Values estimated by a neural network for real and hypothetical materials:

ML-r2SCAN+rVV10 with HSE06 band edges gives a lead(100) contact to 1L-HfS2 (remark: this method failed a lab check) an n-type barrier height of 0.26 eV.
ML-HSE predicts that MgW6O12 (R3) has a predicted bandgap of 2.78 eV.
ML-r2SCAN with HSE06 band edges gives Ni on Mg's site in MgNb2O6 (Pbcn) (remark: further charges may be stable) an ε(0/1+) − Ev of 1.38 eV.
ML-r2SCAN with HSE06 band edges predicts that chlorine replacing oxygen in barium metagermanate (BaGeO3) (Pnma) (remark: further charges may be stable) has an ε(0/1+) − Ev of 3.58 eV.